In place of calculations or measurements, all entries below give a machine-learned model's estimate of what the named method would yield. Some random noise has been added.

For the binding energy (neutral pair relative to its separate neutral parts, positive if bound) of an interstitial Au atom and the Hf-on-In substitution on neighbouring sites in In2O3 (Ia-3), ML-estimated HSE06 yields 0.8 eV.
For the neutral-pair binding energy of a complex of substitutional Ge on the Ga site and one vanadium atom in place of a host Ga atom at nearest-neighbour separation in GaAs (F-43m), ML-estimated HSE06 yields 0.6 eV.
The ML-estimated HSE06 functional places the defect-defect binding energy for Co on the Zn sublattice directly beside substitutional Cd on the Zn site in zinc-blende ZnSe (remark: all defects neutral) at 1.05 eV.
The pair binding strength (energy by which the neutral pair lies below its separate neutral constituents) for substitutional Pt on the Si site as a nearest neighbour of Br occupying one C site in SiC (F-43m), according to ML-estimated HSE06, is 3.40 eV.
The ML-estimated HSE06 result for the pair binding energy of CaF2 containing the Se-on-F substitution and a vacancy on the Ca sublattice as nearest neighbours (remark: all defects neutral) is 4.5 eV.
For an extra Sc atom on the monolayer and an adsorbed Ru atom in adjacent positions in the monolayer MoS2 lattice, ML-estimated HSE06 gives the neutral complex binding energy as 2.13 eV.
The complex binding energy (sum of the two neutral formation energies minus that of the neutral pair) obtained with ML-estimated HSE06 for the Ni-on-Si substitution and In on the Si sublattice in adjacent positions in the 4H-SiC lattice is 0.94 eV.
For a system consisting of the Y_Sn substitutional defect in the first coordination shell of one Mn atom in place of a host Sn atom in SnO (remark: all defects neutral), the ML-estimated HSE06 defect-pair binding energy is 0.2 eV.
The complex binding energy (sum of the two neutral formation energies minus that of the neutral pair) that ML-estimated HSE06 assigns to the nearest-neighbour configuration of the F_i defect and the Br-on-O substitution in β-Ga2O3 is about 1.8 eV.
The value we adopt for the ML-estimated HSE06 neutral-state binding energy of a defect pair in Cu2O (Pn-3m) with Cl occupying one O site next to C occupying one O site is about 2.50 eV.
The value we adopt for the ML-estimated HSE06 defect-defect binding energy of a pair of adjacent defects in CaF2 comprising As on the F sublattice and interstitial F (remark: all defects neutral) is 3.1 eV.
With exchange and correlation described by ML-estimated HSE06, the binding energy (cost of moving the two defects far apart, all species neutral) for the Cr interstitial next to Sc at an interstitial site in WSe2 (P63/mmc) is 1.3 eV.
For a system consisting of one Ti atom in an interstitial position as a nearest neighbour of Cl substituting for P in zinc-blende InP, the ML-estimated HSE06 binding energy (separated minus paired, all defects neutral) is 0.6 eV.
Note that the ML-estimated HSE06 neutral complex binding energy for interstitial Cu directly beside an interstitial N atom in orthorhombic Si2N2O is 3.4 eV.
ML-estimated HSE06 association energy (energy released on pairing, with all species neutral) for the nearest-neighbour configuration of substitutional Si on the O site and one C atom in place of a host O atom in ZnO (P63mc): 3.31 eV.
The ML-estimated HSE06 functional places the neutral-pair binding energy for C occupying one O site immediately neighbouring the La-on-Ce substitution in CeO2 (Fm-3m) at -0.03 eV.
